According to ML-r2SCAN+rVV10, monolayer SnO on a ZrN (100) electrode has an unrelaxed separation energy per unit area of 0.93 J/m2.
At the ML-r2SCAN+rVV10 level, monolayer WSSe (Se side down) on HfN(100) shows an unrelaxed separation energy per unit area of 0.98 J/m2.
At the ML-r2SCAN+rVV10 level, monolayer Bi2Se3 on Al(100) shows an unrelaxed separation energy per unit area of 0.55 J/m2.
At the ML-r2SCAN+rVV10 level, monolayer MoSSe (S side down) on a TaN (100) electrode shows an unrelaxed separation energy per unit area of 1.75 J/m2.
At the ML-r2SCAN+rVV10 level, monolayer ZrSe2 on 1T-TaSe2 shows an unrelaxed separation energy per unit area of 0.27 J/m2.
According to ML-r2SCAN+rVV10, monolayer SnS on Sb(01-12) has an unrelaxed separation energy per unit area of 0.43 J/m2.
At the ML-r2SCAN+rVV10 level, monolayer TiS3 on an AuIn2 (111) electrode shows an unrelaxed separation energy per unit area of 0.55 J/m2.
At the ML-r2SCAN+rVV10 level, monolayer MoSi2N4 on a Pb (111) electrode shows an unrelaxed separation energy per unit area of 0.32 J/m2.
At the ML-r2SCAN+rVV10 level, monolayer BiOBr on a Cu (111) electrode shows an unrelaxed separation energy per unit area of 0.43 J/m2.
According to ML-r2SCAN+rVV10, monolayer WSe2 on a HfTe2 electrode has an unrelaxed separation energy per unit area of 0.26 J/m2.
At the ML-r2SCAN+rVV10 level, monolayer ZrS3 on Al(110) shows an unrelaxed separation energy per unit area of 1.38 J/m2.
At the ML-r2SCAN+rVV10 level, monolayer MoS2 on a Sb (0001) electrode shows an unrelaxed separation energy per unit area of 0.26 J/m2.
At the ML-r2SCAN+rVV10 level, monolayer SnO on a Co (10-10) electrode shows an unrelaxed separation energy per unit area of 1.62 J/m2.
At the ML-r2SCAN+rVV10 level, monolayer SnS on a VSe2 electrode shows an unrelaxed separation energy per unit area of 0.37 J/m2.
According to ML-r2SCAN+rVV10, monolayer MoSSe (S side down) on an Ir (110) electrode has an unrelaxed separation energy per unit area of 1.93 J/m2.
According to ML-r2SCAN+rVV10, monolayer ZrSe2 on a ZrTe2 electrode has an unrelaxed separation energy per unit area of 0.25 J/m2.